Values estimated by a neural network for possibly hypothetical materials (not calculations):

1. GaSb/In0.4375Al0.5625As0.9375Sb0.0625 heterojunction on a (110) InP substrate: ML-HSE06 + SOC predicted band gap Eg of In0.4375Al0.5625As0.9375Sb0.0625 1.4 eV
2. Y2IrSi2 (C2/m): ML-r2SCAN meta-GGA shear wave velocity 3.2 km/s
3. Ga7 La2 Ni1 (No. 115): ML-r2SCAN meta-GGA reflectivity at 633 nm 62 %
4. Au1 Ba2 Ga1 (No. 11): ML-r2SCAN meta-GGA interband part of Im ε(ω) at a photon energy of 0.5 eV 40
5. Ag9 Ir2 La3 (No. 71): ML-r2SCAN meta-GGA formation enthalpy with spin-orbit coupling -0.2 eV atom⁻¹
6. ScAu (Cmcm): ML-r2SCAN meta-GGA widest gap in the phonon density of states 10 cm-1
7. Ag1 Al1 S2 (No. 115): ML-r²SCAN shifted to the HSE06 gap index of refraction at 589 nm 2.4
8. Co3 Ti4 W1 (No. 123): ML-r2SCAN meta-GGA atomization energy per atom with SOC 5.3 eV atom⁻¹
9. Ni16 Sn1 Sr2 (No. 160): ML-r2SCAN meta-GGA current spin polarization 62 %
10. AlP (001)–LaPt2 interface: ML-r²SCAN with HSE06 band edges (remark: this method failed a lab check) p-type barrier height 1.7 eV
11. Zr3Cu2Al (P4/mmm): ML-r2SCAN meta-GGA ρλ along the worst axis 22 ×10⁻¹⁶ Ω m²
12. As2 Mg2 O7 (No. 12): ML-r2SCAN meta-GGA polaron binding energy E_pol (electron) 156 meV
13. Hf2 Se2 Te1 (No. 12): ML-r2SCAN meta-GGA longitudinal sound velocity 3.7 km/s
14. Zr2CrInFe3As5 (Cmcm): ML-r2SCAN meta-GGA interband part of Im ε(ω) at a photon energy of 0.5 eV 47
15. Ca2 Mo1 O5 (No. 5), T/K = 300: ML-r2SCAN meta-GGA frequency at which the normalised accumulated lattice thermal conductivity reaches 50% 62 cm-1
16. Ru1 Ta1 Ti2 (No. 216): ML-r2SCAN meta-GGA interband part of Im ε(ω) at a photon energy of 1.5 eV 29
17. Sn3TeSe2 (Pnma), (001) surface: ML-r2SCAN meta-GGA directionally averaged tensile surface stress 0.1 N/m
18. V4H16B5LaO11 (P1): ML-r2SCAN meta-GGA r2SCAN-calculated gap in the absence of spin-orbit effects 1.4 eV
19. Be1 Li1 S2 (No. 194): ML-r2SCAN meta-GGA interband part of Im ε(ω) at a photon energy of 0.5 eV 2.6
20. Ta5Mo5Se16 (Cm): ML-r²SCAN+rVV10 ρ_calc 8.1 g cm⁻³
21. Ga1 S1 Y1 (No. 139): ML-r2SCAN meta-GGA wavelength of the reflectance dip 455 nm
22. Ca1 Lu2 O6 Ru1 (No. 146): ML-r²SCAN shifted to the HSE06 gap zero-frequency electronic birefringence Δn(0) 0.08
23. ordered Ca0.5Sr0.5AuS2 (No. 23): ML-HSE06 hybrid DFT reflectance R (hν < Eg) 0.19
24. Cu3 La1 Mg4 (No. 123): ML-r2SCAN meta-GGA width of the hyperbolic region 0.00 eV